Rough figures, taken from calculations and perturbed at random.

Method: approximate HSE; property: trap level Et − Ev (2+/5+); structure: C on O's site next to Hf on In's site in bixbyite In2O3 (Ia-3) (remark: the host may rearrange around C_O–Hf_In(+5); C_O–Hf_In(+5) may not be converged; C_O–Hf_In(+2) has rearranged away from the named sites); value: 2.3 eV.
Density functional theory with approximate PBE0 puts the trap level Et − Ev (2-/0) for the Hᵢ-C_N associate in BN (F4̄3m) at 5.5 eV.
The predicted trap level Et − Ev (+/2+) for interstitial H next to interstitial O in monoclinic HfO2 (P21/c), using approximate PBE0, is 0.99 eV.
According to approximate r²SCAN, the trap level Et − Ev (-/0) for the Hᵢ-C_Si associate in zinc-blende SiGe (an ordered alloy) (remark: C_Si–H_i(-1) can rearrange into a lower defect; C_Si–H_i can rearrange into a lower defect) equals about 0.6 eV.
Here the trap level Et − Ev (-/0) for vanadium replacing silicon complexed with beryllium replacing silicon in 4H-SiC (P6₃mc) is given by approximate r²SCAN as about 0.9 eV.
With exchange and correlation described by approximate HSE, the trap level Et − Ev (-/0) for the Zr_Hf-La_Hf associate in ferroelectric orthorhombic HfO₂ is 1.30 eV.
Applied to the Zr_Ga-Ti_Ga associate in β-Ga₂O₃ (C2/m), approximate HSE gives the trap level Et − Ev (+/2+) as about 2.7 eV.
This section concerns Sr on Hf's site next to Ta on Hf's site in HfO2 (Pca21) (remark: some electrons of Sr_Hf–Ta_Hf(-4) may be the host's own; some electrons of Sr_Hf–Ta_Hf(-5) may be the host's own; Sr_Hf–Ta_Hf(-5) may not be converged), whose trap level Et − Ev (5-/4-) in approximate HSE is about 5.8 eV.
The entry for the W_Hf-La_Hf associate in HfZrO₄ (Pc, an ordered alloy) (remark: some electrons of La_Hf–W_Hf(-4) may be the host's own) records the approximate HSE trap level Et − Ev (4-/2-) as about 5.03 eV.
Q: What is the approximate r²SCAN trap level Et − Ev (-/0) for the Hf_Zr-Ga_Zr associate in baddeleyite (ZrO₂)? A: about 0.41 eV.
If approximate r²SCAN is used for the Liᵢ-Fe_Ga associate in GaN, the resulting trap level Et − Ev (0/+) is 1.92 eV.
When the Hᵢ defect in c-BN is treated with approximate PBE0, the trap level Et − Ev (-/0) is 4.68 eV.
This section concerns the Fᵢ-La_Zr associate in monoclinic ZrO₂ (remark: La_Zr–F_i(+1) can rearrange into a lower defect; the host may rearrange around La_Zr–F_i(+1); a lower state of La_Zr–F_i(+1) may be missing; the host may rearrange around La_Zr–F_i(0)), whose trap level Et − Ev (0/+) in approximate HSE is 0.3 eV.
Approximate r²SCAN predicts the trap level Et − Ev (0/+) for the Li_Be-Li_Be associate in alpha-BeO to be about 0.05 eV.
